formula  space group  case  theory  remark  result
KSrCeTeO6  F-43m  -  ML-r²SCAN+U  -  electronic dielectric constant 3.86
fcc Ni  -  S at infinite dilution  ML-DFT (r2SCAN)  -  ΔH_sol (elemental solute reference) 0.42 eV
Al0.0625In0.9375As/aluminum antimonide, strained to InAs (001)  -  -  ML-HSE06+SOC  this method failed a lab check  Ec(AlSb) - Ec(In0.9375Al0.0625As) 1.29 eV
Na3Y3NpS8  R-3m  -  ML-hybrid DFT (HSE06)  -  predicted energy gap 2.77 eV